Crystal, Functional, Remark, Work of separation [J/m²]
HfO2(010) [Pbca]/cubic BaS(100) stack, ML-r²SCAN+rVV10, this method failed a lab check, 1.02
face-centered cubic Ag(110)/rhombohedral NaYS2(0001) stack, ML-r²SCAN+rVV10, this method failed a lab check, 0.59
fcc Au(111)/rhombohedral KSmS2(0001) stack, ML-r²SCAN+rVV10, this method failed a lab check, 0.40
fcc Au(111)/orthorhombic Au2O3(100) stack, ML-r²SCAN+rVV10, this method failed a lab check, 1.88
cubic CoGa(110)/rhombohedral NiS(02-21) stack, ML-r²SCAN+rVV10, this method failed a lab check, 2.00
"hexagonal La10Si8O3(10-10)/4H SiC(0001)B stack, fit 3", ML-r²SCAN+rVV10, this method failed a lab check, 3.10
zircon-type HfSiO4(101)/paraelectric BaAl2O4(0001) stack, ML-r²SCAN+rVV10, this method failed a lab check, 2.67
Fm-3m LiCl(100) on P212121 Rb2S5(001), ML-r²SCAN+rVV10, this method failed a lab check, 0.21